Source of all values: a machine-learned model estimating the named method's output, not calculations or measurements. Some random noise has been added.

Checked the ML-estimated DFT (r2SCAN) relaxed work of separation (cost per unit area of detaching the film, with the impurity on the more favourable face) for the NiAl (110)/B-ended YB2 (0001) boundary decorated with 0.19 ML of O (remark: not checked against measurements) and got about 3.1 J/m2.
Based on ML-estimated r2SCAN+rVV10, the separation energy per unit area (after relaxation, impurity kept on the side that minimizes the energy) for the Ru (0001)/rutile-structured TiO2 (110) boundary decorated with a sheet density of 1.2e15 N atoms per cm² (remark: this method failed a lab check: a work of adhesion's change between two substrates) is estimated at 0.4 J/m2.
Turning to the Zn–Hf complex (Zn_i–Hf_Ga) in 3C-GaP, the ML-estimated hybrid DFT (HSE06) binding energy Eb (neutral defects, positive if bound) amounts to about 0.6 eV.
This section concerns CuAu (101) in contact with SnO2 (101) across an interface containing Zr at a dose of 1.2e15 cm^-2 (remark: not checked against measurements), whose work of separation in ML-estimated DFT (r2SCAN) is 2.53 J/m2.
For a Sb–Cl defect pair (Sb_O–Cl_O) in tetragonal SrTiO3, the Eb for neutral pair from neutral constituents (positive if bound) expected from ML-estimated hybrid DFT (HSE06) is 2.54 eV.
Checked the ML-estimated DFT (r2SCAN) bulk-to-interface segregation energy for a single Na interstitial where Pd5In3 meets Si (111) (remark: an idealized interface) and got -2.4 eV.
Question: For O at an interstitial site at the boundary between Ge (111) and a film of MoAl5 (remark: an idealized interface), what is the segregation energy in ML-estimated DFT (r2SCAN)? Answer: -2.05 eV.
When the (Ta(Ge)–V(Ge)) defect complex in zinc-blende Si₀.₅Ge₀.₅ (ordered alloy structure) is treated with ML-estimated hybrid DFT (HSE06), the complex binding energy (energy cost of separating the pair) for neutral pair from neutral constituents is 2.7 eV.
Method: ML-estimated DFT (r2SCAN); property: interface segregation energy (lowest-energy interface site minus semiconductor bulk site); structure: Ag at an interstitial site at the interface of Pt on Si (100) (remark: an idealized interface); value: -2.6 eV.
At the ML-estimated DFT (r2SCAN) level, the segregation energy (negative when the best interface site is more stable than a site inside the semiconductor) for substitutional Ge placed at the TiPt3 (relaxed from COD 1539263)-on-Si (100) interface (remark: an idealized interface) is -0.43 eV.
The ML-estimated DFT (r2SCAN) prediction for the segregation energy (energy change on moving the dopant from inside the semiconductor to its most stable interface site) of Fe at an interstitial site at the Ir2Si (Co2Si type)/Si (111) interface (remark: an idealized interface) is -1.2 eV.
In the ML-estimated DFT (r2SCAN) description of W on Si (100) with an interstitial Hf atom at the interface (remark: an idealized interface), the segregation energy (final minus initial energy as the dopant leaves the semiconductor interior for the best interface site) is -2.5 eV.
Q: What is the ML-estimated DFT (r2SCAN) segregation energy (best interface site versus semiconductor bulk, negative values favour pile-up) for an extra Cl atom between lattice sites located at the Ge (111)/ZrSi boundary (remark: an idealized interface)? A: about -3.2 eV.
